V3Mo/alumina interface by ML-r²SCAN (remark: a learned potential made the glass; this method failed a lab check) → effective work function (EWF) 3.89 eV
YC2P2F5(111) slab in Cmcm by ML-r2SCAN+rVV10 → E_vac − E_VBM 6.54 eV
Pb3MgSe4 in R-3m by ML-r²SCAN → electronic dielectric permittivity ε_el (r2SCAN meta-GGA) 12.9
lithium cyanamide (101) on BaAu2O4(100) by ML-r2SCAN+rVV10 (remark: this method failed a lab check) → work of separation 1.35 J/m2
tin selenide monolayer on a nickel monoaluminide (110) electrode by ML-r2SCAN+rVV10 → ideal work of separation (unrelaxed) 1.24 J/m2
Li4CoSiO6 in C2 by ML-r2SCAN+U → bulk modulus 138 GPa
Y4SbAsS2(110) slab in P2/m by ML-RPBE → RPBE ΔE_ads(*O) -1.21 eV
Au3Ta/silica interface by ML-r²SCAN (remark: a learned potential made the glass) → work of separation W_sep without relaxation 0.12 J/m2